According to ML-r2SCAN+rVV10, In2Ge2O3 (P2/m) has a formation energy per atom of -1.3 eV/atom.
According to ML-r2SCAN with HSE06 band edges, a K/O-terminated diamond(110) stack (remark: this method failed a lab check) has an n-type barrier height of 3.3 eV.
According to ML-r2SCAN meta-GGA, a Ti3Ir/ZnTe(001) stack has an interfacial energy γ of 0.5 J m-2.
At the ML-HSE06 hybrid DFT level, Ca6Zr10PbO27 (Pc) shows an estimated band gap E_g of 4.8 eV.
At the ML-r2SCAN meta-GGA level, amorphous Ti–Al–La–O (17.2 at.% Ti, 10.6 at.% Al, 8.8 at.% La and 63.4 at.% O) (remark: a learned potential made the glass) shows an ε(0) of 21.
According to ML-r2SCAN meta-GGA, Tb2ZrSc7In4 (P2) (remark: 4f levels left out) has an estimated band gap E_g of 0.0 eV.
At the ML-r2SCAN meta-GGA level, the interface between CdTi and HfO2 (remark: a learned potential made the glass) shows an unrelaxed work of separation of 2.1 J m-2.
According to ML-r2SCAN meta-GGA, the (11-20) surface of La9Sc3V4O24 (R-3) has a γ_surf of 1.3 J m-2.